Predictions of a model fitted to DFT for materials that may not exist (not calculations)

VNaBrCl4 (C2/m) was studied in ML-r²SCAN+U shifted to the HSE06 gap, where its photon energy at which the direct absorption coefficient reaches 1 μm⁻¹ equals 2.12 eV.
Li2OHI (Pnma) was studied in ML-r²SCAN shifted to the HSE06 gap, where its photon energy at which the direct absorption coefficient reaches 1 μm⁻¹ equals 5.57 eV.
IrRbF5 (C2/c) was studied in ML-r²SCAN shifted to the HSE06 gap, where its photon energy at which the direct absorption coefficient reaches 1 μm⁻¹ equals 2.64 eV.
Within ML-r²SCAN+rVV10 shifted to the HSE06 gap, NpScSr2S6 (P21/c) is found to have a photon energy at which the direct absorption coefficient reaches 1 μm⁻¹ of 1.77 eV.
AuLa3O6 (P2/m) was studied in ML-r²SCAN shifted to the HSE06 gap, where its photon energy at which the direct absorption coefficient reaches 1 μm⁻¹ equals 3.88 eV.
Within ML-r²SCAN+rVV10 shifted to the HSE06 gap, ordered In0.25Ga0.75Se (P3m1) is found to have a photon energy at which the direct absorption coefficient reaches 1 μm⁻¹ of 1.68 eV.
UPbK2O6 (Fm-3m) was studied in ML-r²SCAN shifted to the HSE06 gap+SOC, where its photon energy at which the direct absorption coefficient reaches 1 μm⁻¹ equals 3.07 eV.
La2BaGeN4 (Cmcm) was studied in ML-r²SCAN shifted to the HSE06 gap, where its photon energy at which the direct absorption coefficient reaches 1 μm⁻¹ equals 2.17 eV.
Pb2BO3Br (P321) was studied in ML-r²SCAN shifted to the HSE06 gap+SOC, where its photon energy at which the direct absorption coefficient reaches 1 μm⁻¹ equals 4.13 eV.
Within ML-r²SCAN+rVV10 shifted to the HSE06 gap, C8H12Cd2S11 (C2/m) is found to have a photon energy at which the direct absorption coefficient reaches 1 μm⁻¹ of 3.46 eV.
ordered Ba5Hf0.25Zr0.75P3NF2 (Amm2) was studied in ML-r²SCAN shifted to the HSE06 gap, where its photon energy at which the direct absorption coefficient reaches 1 μm⁻¹ equals 1.66 eV.
Within ML-r²SCAN shifted to the HSE06 gap, GaPtNbLi (F-43m) is found to have a photon energy at which the direct absorption coefficient reaches 1 μm⁻¹ of 1.39 eV.
Tl3WF7 (Cm) was studied in ML-r²SCAN+U shifted to the HSE06 gap, where its photon energy at which the direct absorption coefficient reaches 1 μm⁻¹ equals 2.98 eV.
Within ML-r²SCAN+rVV10 shifted to the HSE06 gap, RhBiBr6 (C2) is found to have a photon energy at which the direct absorption coefficient reaches 1 μm⁻¹ of 2.66 eV.
FeNbMg5TeSe5 (P21/c) was studied in ML-r²SCAN shifted to the HSE06 gap, where its photon energy at which the direct absorption coefficient reaches 1 μm⁻¹ equals 1.26 eV.
FeLi4PTe2O12 (P1) was studied in ML-r²SCAN+U shifted to the HSE06 gap, where its photon energy at which the direct absorption coefficient reaches 1 μm⁻¹ equals 3.50 eV.
Within ML-r²SCAN shifted to the HSE06 gap, AcSeAsH (P3m1) is found to have a photon energy at which the direct absorption coefficient reaches 1 μm⁻¹ of 2.04 eV.
Tl3Al2Cs2P2N3O18 (P-1) was studied in ML-r²SCAN shifted to the HSE06 gap, where its photon energy at which the direct absorption coefficient reaches 1 μm⁻¹ equals 5.01 eV.
Within ML-r²SCAN+rVV10 shifted to the HSE06 gap, Cd5SeTe4 (R3m) is found to have a photon energy at which the direct absorption coefficient reaches 1 μm⁻¹ of 1.34 eV.
Within ML-r²SCAN shifted to the HSE06 gap, W3Ga7Mg3N15 (Imm2) is found to have a photon energy at which the direct absorption coefficient reaches 1 μm⁻¹ of 3.27 eV.
Within ML-r²SCAN+rVV10 shifted to the HSE06 gap, Ag2MnSiS4 (Pmn21) is found to have a photon energy at which the direct absorption coefficient reaches 1 μm⁻¹ of 3.02 eV.
Mg2CoNiBr2Cl6 (P21/c) was studied in ML-r²SCAN+U+rVV10 shifted to the HSE06 gap, where its photon energy at which the direct absorption coefficient reaches 1 μm⁻¹ equals 4.17 eV.
Within ML-r²SCAN+rVV10 shifted to the HSE06 gap, C10H18MnN2O8 (P21/c) is found to have a photon energy at which the direct absorption coefficient reaches 1 μm⁻¹ of 4.14 eV.
Within ML-r²SCAN+rVV10 shifted to the HSE06 gap, Gd2H2F3I (P3m1) is found to have a photon energy at which the direct absorption coefficient reaches 1 μm⁻¹ of 4.20 eV.
BiTl3F6 (P21/c) was studied in ML-r²SCAN shifted to the HSE06 gap, where its photon energy at which the direct absorption coefficient reaches 1 μm⁻¹ equals 4.49 eV.
UNa2O2Se2 (C2/m) was studied in ML-r²SCAN+rVV10 shifted to the HSE06 gap, where its photon energy at which the direct absorption coefficient reaches 1 μm⁻¹ equals 2.04 eV.
ThMg4Si7Ni4F48 (P-1) was studied in ML-r²SCAN shifted to the HSE06 gap, where its photon energy at which the direct absorption coefficient reaches 1 μm⁻¹ equals 7.10 eV.
Within ML-r²SCAN+rVV10 shifted to the HSE06 gap, BaGa2Se4 (P321) is found to have a photon energy at which the direct absorption coefficient reaches 1 μm⁻¹ of 3.14 eV.
Within ML-r²SCAN+rVV10 shifted to the HSE06 gap, C12H12ZnI2N2 (P-1) is found to have a photon energy at which the direct absorption coefficient reaches 1 μm⁻¹ of 3.21 eV.
ThAg2Cs2Te4 (C2/m) was studied in ML-r²SCAN+rVV10 shifted to the HSE06 gap, where its photon energy at which the direct absorption coefficient reaches 1 μm⁻¹ equals 1.92 eV.
Within ML-r²SCAN shifted to the HSE06 gap, Ba2BiAgF8 (I422) is found to have a photon energy at which the direct absorption coefficient reaches 1 μm⁻¹ of 5.61 eV.
CuBiSI2 (P3m1) was studied in ML-r²SCAN shifted to the HSE06 gap+SOC, where its photon energy at which the direct absorption coefficient reaches 1 μm⁻¹ equals 1.13 eV.